Rough figures, taken from calculations and perturbed at random

baddeleyite-type HfO<sub>2</sub>, complex of a substitutional niobium impurity at the hafnium site and a substitutional sulfur impurity at the oxygen site by approximate HSE (remark: Nb_Hf–S_O(+7) may not be converged; the host may rearrange around S_O(+6); S_O(+6) may not be converged; a level of Nb_Hf–S_O may be missing) -> E<sub>b</sub> ((Nb<sub>Hf</sub>-S<sub>O</sub>)<sup>7+</sup> from Nb<sub>Hf</sub><sup>1+</sup> + S<sub>O</sub><sup>6+</sup>, energy released on pairing) -1.24 eV
rhombohedral LaAlO<sub>3</sub> (No. 167), sulfur diffusing interstitially, rhombohedral, q=+2 by approximate HSE -> migration energy (E<sub>m</sub>) parallel to [1 2 -1] 1.53 eV
diamond cubic Si, complex of phosphorus at a substitutional site and a carbon interstitial defect by approximate HSE -> ε(1+/0) − E<sub>v</sub> 0.05 eV
monoclinic ordered Hf<sub>0.5</sub>Zr<sub>0.5</sub>O<sub>2</sub> (No. 7), complex of a substitutional titanium impurity at the hafnium site and a substitutional yttrium impurity at the zirconium site, ordered alloy by approximate HSE -> E<sub>b</sub> ((Ti<sub>Hf</sub>-Y<sub>Zr</sub>)<sup>0</sup> from Ti<sub>Hf</sub><sup>0</sup> + Y<sub>Zr</sub><sup>0</sup>, energy released on pairing) 0.06 eV
cubic C (No. 227), complex of boron at a substitutional site and tin at a substitutional site by approximate HSE -> ε(1+/0) − E<sub>v</sub> 0.9 eV
hexagonal GaN, complex of a substitutional boron impurity at the gallium site and a substitutional zinc impurity at the gallium site by approximate HSE -> E<sub>b</sub> ((B<sub>Ga</sub>-Zn<sub>Ga</sub>)<sup>1-</sup> from B<sub>Ga</sub><sup>0</sup> + Zn<sub>Ga</sub><sup>1-</sup>, energy released on pairing) 0.12 eV
4H-SiC (No. 186), complex of a substitutional germanium impurity at the silicon site and a vacant carbon site by approximate HSE -> E<sub>b</sub> (neutral pair from neutral constituents, energy released on pairing) 0.44 eV
wurtzite AlN, complex of a substitutional magnesium impurity at the aluminum site and a substitutional zirconium impurity at the aluminum site by approximate HSE -> ε(1+/0) − E<sub>v</sub> 0.42 eV
h-BN (No. 194), complex of a substitutional carbon impurity at the boron site and a substitutional carbon impurity at the nitrogen site by approximate HSE -> E<sub>b</sub> ((C<sub>B</sub>-C<sub>N</sub>)<sup>1+</sup> from C<sub>B</sub><sup>1+</sup> + C<sub>N</sub><sup>0</sup>, energy released on pairing) 1.21 eV
monoclinic InGaZnO<sub>4</sub> (No. 10), complex of a substitutional aluminum impurity at the gallium site and a vacant gallium site, ordered alloy by approximate HSE (remark: the host may rearrange around Al_Ga–v_Ga(0); Al_Ga–v_Ga can rearrange into a lower defect; the host may rearrange around v_Ga(0); v_Ga can rearrange into a lower defect) -> E<sub>b</sub> ((Al<sub>Ga</sub>-Va<sub>Ga</sub>)<sup>0</sup> from Al<sub>Ga</sub><sup>0</sup> + Va<sub>Ga</sub><sup>0</sup>, energy released on pairing) -0.04 eV
monoclinic ZrO<sub>2</sub> (No. 14), complex of a substitutional calcium impurity at the zirconium site and a substitutional lanthanum impurity at the zirconium site by approximate HSE (remark: the host may rearrange around Ca_Zr–La_Zr(-1)) -> ε(1−/3−) − E<sub>v</sub> 2.02 eV
monoclinic Ga<sub>2</sub>O<sub>3</sub>, complex of a substitutional magnesium impurity at the gallium site and a hydrogen interstitial defect by approximate HSE -> ε(1+/0) − E<sub>v</sub> 0.49 eV
A-type La<sub>2</sub>O<sub>3</sub>, complex of a substitutional nitrogen impurity at the oxygen site and a vacant oxygen site by approximate HSE (remark: a level of N_O–v_O may be missing) -> E<sub>c</sub> − ε(1+/0) 1.65 eV
Si2N2O (Cmc21), Al on Si's site next to B on Si's site by approximate HSE -> E<sub>b</sub> ((Al<sub>Si</sub>-B<sub>Si</sub>)<sup>2-</sup> from Al<sub>Si</sub><sup>1-</sup> + B<sub>Si</sub><sup>1-</sup>, energy released on pairing) -0.31 eV
α-quartz SiO<sub>2</sub> (No. 154), complex of a substitutional carbon impurity at the oxygen site and a substitutional tin impurity at the silicon site by approximate HSE -> ε(0/1−) − E<sub>v</sub> 4.52 eV
cubic GaAs (No. 216), tin–vacancy pair moving on the gallium sublattice, zinc-blende, q=-2 by approximate r²SCAN -> E<sub>m</sub> (3D) 2.51 eV